Surrogate-model predictions

Formula, Symmetry, Case, Functional, Result
hexagonal La2O3, P-3m1, Ge on the La site paired with Te on the O site, ML-predicted HSE06, pair binding energy (Ge_La(+1) + Te_O(+4) → Ge_La–Te_O(+5)) 1.28 eV
rock-salt MgO, -, Ag replacing a Mg atom paired with Ga substituting for Mg, surrogate HSE06, binding energy (positive if they attract) (Fermi level at mid-gap) 0.5 eV
w-AlN, -, As on N's site next to B on Al's site, estimated HSE06, neutral binding energy 1.19 eV
Cu2O, Pn-3m, C_O-Sb_Cu pair, ML-predicted HSE06, "complex binding energy, C_O(-1) + Sb_Cu(+1) → C_O–Sb_Cu(0) 2.41 eV"
zincite (ZnO), -, nearest-neighbour pair of C occupying one O site and the La-on-Zn substitution, ML-estimated HSE06, pair binding energy at total charge +2 0.17 eV
monoclinic HfO2, -, Te_O substitution beside Ca on the Hf site, surrogate HSE06, stabilization energy of the pair in Ca_Hf(0) + Te_O(+4) → Ca_Hf–Te_O(+4) 3.38 eV
InGaZnO4, P2/m, "1NN complex of Ta occupying one Zn site with one Ca atom in place of a host Zn atom, an ordered alloy", ML-HSE06, charge-conserving binding energy for Ca_Zn(0) + Ta_Zn(+3) → Ca_Zn–Ta_Zn(+3) 0.16 eV
4H-SiC, -, P on C's site next to Ru on Si's site, ML-estimated HSE06, binding energy of the pair in charge state +2 -0.01 eV
zinc-blende GaSb, F-43m, N replacing a Sb atom beside a C atom occupying a Ga site, estimated HSE06, binding energy evaluated at the valence band's top -0.12 eV
θ-Al2O3, C2/m, nearest-neighbour pair of an interstitial Ni atom and the Li_i defect, ML-estimated HSE06, binding energy (Fermi level at the valence band's top) -1.21 eV
zinc-blende GaAs, -, carbon replacing an arsenic atom paired with nickel substituting for gallium, ML-HSE06, binding energy (positive if they attract) (Fermi level at mid-gap) -0.49 eV
monoclinic ZrO2, -, Sb on Zr's site next to interstitial Fe, ML-predicted HSE06, binding energy in the neutral charge state 1.01 eV
"Hf0.5Zr0.5O2 in hafnia's polar orthorhombic form, with Hf and Zr in alternate (001) planes", -, Li-on-Zr substitution and one Si atom in place of a host Zr atom side by side, ML-predicted HSE06, binding energy of the -3 complex 0.78 eV
α-quartz SiO2, P3221, P on the O site paired with a Fe_i interstitial, surrogate HSE06, binding energy (positive if they attract) (Fermi level at mid-gap) 1.91 eV
wurtzite GaN, P63mc, nearest-neighbour configuration of a single Na atom replacing Ga and the Y_Ga substitutional defect, ML-HSE06, binding energy for Na_Ga(-2) + Y_Ga(0) → Na_Ga–Y_Ga(-2) 0 eV
bulk 2H-WS2, -, substitutional Fe on the W site immediately neighbouring Be at an interstitial site, ML-estimated HSE06, charge-conserving binding energy for Fe_W(0) + Be_i(0) → Fe_W–Be_i(0) 1.86 eV